Estimated by a model fitted to DFT

α-quartz SiO2, Zn occupying one Si site in the first coordination shell of a vacancy on the O sublattice; ML-HSE06 (remark: shallow levels aren't counted); ε(+1/0) above the valence band maximum 1.65 eV
Hf0.5Zr0.5O2 in hafnia's polar orthorhombic form, with Hf and Zr in alternate (001) planes, nearest-neighbour configuration of the Lu-on-Hf substitution and Ba occupying one Zr site; surrogate HSE06 (remark: shallow levels aren't counted); thermodynamic +2/+1 level above the valence band 0.46 eV